Task: estimate the ML-DFT (r2SCAN) result for amorphous Ni63Zr22Ir15 (remark: a learned potential made the glass; the modulus is about 15% above a fully relaxed glass's).
Answer: Young's modulus 124 GPa

Task: estimate the ML-hybrid DFT (HSE06) result for amorphous Se65Ge29Si6 (remark: a learned potential made the glass).
Answer: predicted E_g excluding tail states 2.23 eV

Task: estimate the ML-DFT (r2SCAN) result for AgY2S4 in Fd-3m, no. 227.
Answer: modulus of rigidity (G) 13.8 GPa

Q: What does ML-DFT (r2SCAN) give for Cs2Mg5B4N8 in I4/mmm, no. 139 (remark: without LO-TO splitting)?
A: The highest optical phonon frequency at Γ is 1876 cm⁻¹.

Q: What does ML-r2SCAN+rVV10 give for Tm2MgSi6Te10S6 in P1, no. 1?
A: The hole effective mass is 1.55 m0.

Task: estimate the ML-r2SCAN with HSE06 band edges result for Ge replacing B (Ge_B) in Li6Ho(BO3)3 in P21/c, no. 14 (remark: further charges may be stable; 4f levels left out).
Answer: (+/0) thermodynamic transition level above the valence band edge 3.48 eV

Q: What does ML-r2SCAN+rVV10 give for Na4Ge3Pt3S13 in P1, no. 1?
A: The effective mass of electrons is 1.27 m0.

Q: What does ML-r2SCAN+rVV10 give for AgCd2AlSe4(001) in I-42m, no. 121 (from the bulk band edges)?
A: The IP is 5.66 eV.

Q: What does ML-r2SCAN with HSE06 band edges give for TaSi2 on H-terminated diamond(110) (remark: this method failed a lab check)?
A: The Schottky barrier to the conduction band is 4.91 eV.

Task: estimate the ML-r2SCAN with HSE06 band edges result for a Be-site vacancy (V_Be) in Be9Cd3Se8S4 in R3, no. 146 (optimal growth conditions for forming the defect) (remark: further charges may be stable).
Answer: midgap formation energy 0.34 eV

Q: What does ML-DFT (r2SCAN) give for amorphous N53Si47 (2.738 g/cm3) (remark: a learned potential made the glass)?
A: The dielectric constant κ (static) is 8.9.

Q: What does ML-r2SCAN+rVV10 with HSE06 band edges give for P-3m1 BaMg2As2(10-11)/I-42d CuInS2(110)?
A: The E_v(BaMg2As2) - E_v(CuInS2) is 0.31 eV.